Ca2Zn17 (space group R-3m) by ML-DFT-r2SCAN -> T_D 357 K
GeKPrS4 (space group P21) by ML-r²SCAN+rVV10 shifted to the HSE06 gap -> Δn (long-wavelength limit) 0.097
Mg3Pt8Zn (space group R3m) by ML-DFT-r2SCAN -> solar-weighted absorptance of an optically thick sample 33.1 %
AgRbS3Th (space group Cmcm) by ML-r²SCAN with spin–orbit coupling -> valence-band spin-splitting coefficient α 0.0000 eV Å
Pb3Se8V2 (space group R-3m) by ML-DFT-HSE06 -> electronic part of the polarisability (α_el) 71 Å³ per formula unit
Fe7Sb2Ti6 (space group I-4m2) by ML-DFT-r2SCAN -> real part of the relative permittivity at 633 nm 6.6
B7C3N3 (space group P63mc), at 300 K by ML-DFT-r2SCAN -> constant-volume volumetric heat capacity ρc_v 2.26 MJ/(m³ K)
Ba7Cu6Ge3PtS15 (space group P2/m) by ML-DFT-r2SCAN -> polaron binding energy for electrons 47 meV
Nb12Cu3C (space group Pmmm) by ML-DFT-r2SCAN -> DOS(E_F) (with SOC) 1.07 per eV per atom
LaS on top of GaN(0001) by ML-r²SCAN with HSE06 band edges (remark: this method failed a lab check) -> φ_Bp 2.86 eV
Cu(111)/brookite-structured TiO2(001) by ML-r²SCAN+rVV10 (remark: this method failed a lab check) -> work of adhesion W_ad (at most 2γ_metal) 0.99 J m-2
BiBrO3Se (space group Pnma) by ML-DFT-r2SCAN -> frequency of the highest phonon mode 833 cm⁻¹
F6Na3Ni (space group R3) by ML-r²SCAN+U -> predicted minimum vertical gap between the valence and conduction bands 1.41 eV
AlCr3Ge6Ir2 (space group R3m) by ML-DFT-r2SCAN -> ε_2 at 2 eV excluding the intraband (Drude) term 20.1
Al3Cs2F12Li (space group P1) by ML-r²SCAN with spin–orbit coupling -> linear spin-splitting coefficient of the conduction band 0.0665 eV Å
AlNOF4 (space group Pbcm) by ML-DFT-r2SCAN -> F_vib including zero-point energy at 100 K 79.6 meV per atom
MnO6Sr2W (space group I4/m), (101) slab by ML-r²SCAN+U -> predicted E_g(surface) 1.50 eV
CaHgTe2 (space group P-4m2) by ML-r²SCAN+rVV10 -> elastic modulus c12 26 GPa
La3RhS2 (space group I4/mmm) by ML-r²SCAN+rVV10 -> spectral extent of optical hyperbolicity 0.000 eV
Ni3Pd9Te2Tl12 (space group R3m) by ML-DFT-r2SCAN -> T_D 151 K
CaAl2Te4 (space group Cccm) by ML-DFT-r2SCAN -> elastic modulus c33 49 GPa
Ag3Au4Ba5Ge4Ni3P3 (space group Cm) by ML-DFT-r2SCAN -> elastic modulus c11 102 GPa
Nb4ReTa4 (space group I4/mmm) by ML-DFT-r2SCAN -> V/N 17.5 Å^3/atom
Pm-3m ScAl3(100) on Fm-3m GeTe(110) by ML-r²SCAN+rVV10 -> shortest distance across the interface 2.61 Å